Predictions of a model fitted to DFT for materials that may not exist (not first-principles results):

According to ML-r2SCAN with HSE06 band edges, Sr on Os's site in SrOs2O6 (space group P-31m) (in the growth that favours it most) (remark: further charges may be stable) has a formation energy ΔE_f with the Fermi level at the center of the bandgap of 4.73 eV.
According to ML-r²SCAN, SrLa2TmMg18Te2 (space group R-3m) has a heat of formation of -0.30 eV atom⁻¹.
At the ML-r2SCAN with HSE06 band edges level, N_{Se} in Cu2SiSe3 (space group Cc) (remark: further charges may be stable) shows a (0/-) thermodynamic transition level above the valence band edge of 0.04 eV.
According to ML-r²SCAN, the Zr-Ti-Ni compound ZrTi2Ni2 (space group P4/mbm) has a bulk modulus B_0 of 147 GPa.
At the ML-HSE06 level, a C8H8Br2CoN2Se2(010) slab (space group C2/c) (from the bulk band edges) shows an E_vac − E_VBM of 6.41 eV.
At the ML-r2SCAN+rVV10 level, the (0001) surface of tungsten molybdenum sulfide WMo2S6 (space group P-6m2) shows a specific surface energy of 0.17 J/m^2.
At the ML-r2SCAN+rVV10 level, the interface between Al3Sc(111) and tungsten carbide-type TaN(10−10) (remark: this method failed a lab check) shows an ideal work of separation (W_sep) of 2.27 J/m^2.
According to ML-r²SCAN, neutral V_{O} in La3TiGa3Si2O15 (space group C2/c) (under oxygen-rich conditions) has a defect formation energy of 4.50 eV.
According to ML-r²SCAN, the (110) surface of La4RhAg (space group F-43m) has a WF of 2.81 eV.
According to ML-r2SCAN+rVV10, the (101) surface of Zn2PBr (space group Pnma) has a specific surface energy of 0.50 J/m^2.
At the ML-r2SCAN+rVV10, quasi-harmonic to first order level, Cs3Bi (space group Fm-3m) shows a r2SCAN-calculated average linear thermal expansivity at room temperature of 36.5 ppm/K.
According to ML-r²SCAN, an YHf3Cd2B9N11(111) slab (space group Pm-3m) has a WF of 3.77 eV.
At the ML-r²SCAN level, a solid solution of iodine in silver at a temperature of 650 K shows a grain-boundary segregation free energy ΔG_seg of -0.62 eV.
At the ML-r²SCAN level, the Dy-Ag-Pb compound DyAgPb (space group P63mc) shows a plasma frequency of 1.83 eV.
At the ML-r2SCAN+rVV10 level, the (001) surface of SrAgAsPtS5 (space group P21) (from the bulk band edges) shows an E_vac − E_VBM of 5.38 eV.
According to ML-r²SCAN, the interface between Hf3Al and a-ZrO2 (remark: a learned potential made the glass) has a rigid work of separation of 4.01 J/m^2.
According to an ML model of the study of a defect (r2SCAN, against HSE06's band edges, with one trapped carrier's self-interaction removed), Fe on Zn's site in MgZn3O4 (space group Pmn21) (remark: further charges may be stable) has a defect formation energy for a midgap Fermi level, minimized over the allowed atomic chemical potentials of -0.41 eV.
According to ML-r²SCAN, a-Fe0.58Co0.17Y0.13Zr0.12 (remark: a learned potential made the glass) has an energy of formation from the elements of 0.05 eV atom⁻¹.
At the ML-r2SCAN+rVV10 level, Mg(0001) on Pd2Si(10−11) (Fe2P structure) (remark: this method failed a lab check) shows an ideal work of separation (W_sep) of 2.18 J/m^2.
According to ML-r²SCAN, Na3LiMoO5 (space group P-1) has a static dielectric constant ε_0 of 11.0.
At the ML model of a dielectric-dependent hybrid + SOC level, a Sr0.5Pb0.5Sn0.5Ti0.5O3/BaTiO3 heterostructure (substrate: SrTiO3(001)) (remark: this method failed a lab check) shows a conduction band offset of BaTiO3 with respect to Sr0.5Pb0.5Sn0.5Ti0.5O3 of -1.11 eV.
At the ML-r²SCAN level, the Zn-W-Fe compound ZnWFe4 (space group F-43m) shows a plasma frequency of 3.30 eV.
At the ML-r2SCAN+rVV10 level, the interface between Os(0001) and SnO2(101) (remark: this method failed a lab check) shows an ideal work of separation (W_sep) of 2.46 J/m^2.
According to ML-HSE06, Ba4TmU2RhO14 (space group I4122) (remark: 4f levels left out) has an estimated band-gap energy of 2.06 eV.